Q: What does ML-r2SCAN+rVV10 give for a-In–As–Sb–Se (11 at.% In, 21 at.% As, 18 at.% Sb and 50 at.% Se) (remark: a learned potential made the glass)?
A: The Young's modulus E is 23.2 GPa.

Q: What does ML-r2SCAN+rVV10 give for a-Al-Si-B-O-N (cation ratio Al:Si:B = 64:25:11, N/(N+O) = 0.07) (remark: a learned potential made the glass)?
A: The Young's modulus E is 122 GPa.

Task: estimate the ML-r2SCAN+rVV10 result for a-Si2C3 (density 2.314 g/cm³) (remark: a learned potential made the glass).
Answer: Young's modulus E 191 GPa

Task: estimate the ML-r2SCAN+rVV10 result for a-TaNaSiOx (Ta:Na:Si = 54:25:21) (remark: a learned potential made the glass).
Answer: Young's modulus E 70 GPa

Task: estimate the ML-r2SCAN+rVV10 result for a-SiGaZrOx (Si:Ga:Zr = 54:30:16) (remark: a learned potential made the glass).
Answer: Young's modulus E 73 GPa

Task: estimate the ML-r2SCAN+rVV10 result for a-Ag–Te–Se (36 at.% Ag, 37 at.% Te and 27 at.% Se) (remark: a learned potential made the glass).
Answer: Young's modulus E 32.3 GPa

Task: estimate the ML-r2SCAN+rVV10 result for a-Sb–Se–S (35 at.% Sb, 60 at.% Se and 5 at.% S) (remark: a learned potential made the glass).
Answer: Young's modulus E 19.9 GPa

Task: estimate the ML-r2SCAN+rVV10 result for amorphous C42B35H23 at 1.558 g/cm³ (remark: a learned potential made the glass).
Answer: Young's modulus E 105 GPa

Q: What does ML-r2SCAN+rVV10 give for amorphous Si48Ca33W12Ni7 oxynitride with 28% N (remark: a learned potential made the glass)?
A: The Young's modulus E is 89 GPa.

Q: What does ML-r2SCAN+rVV10 give for a-Si-B-Al-O-N (cation ratio Si:B:Al = 75:14:11, N/(N+O) = 0.47) (remark: a learned potential made the glass)?
A: The Young's modulus E is 145 GPa.

Task: estimate the ML-r2SCAN+rVV10 result for a-ZnGaAlSiOx (Zn:Ga:Al:Si = 42:29:21:8) (remark: a learned potential made the glass).
Answer: Young's modulus E 100 GPa

Q: What does ML-r2SCAN+rVV10 give for a-ZnGeOx (Zn:Ge = 64:36) (remark: a learned potential made the glass)?
A: The Young's modulus E is 81 GPa.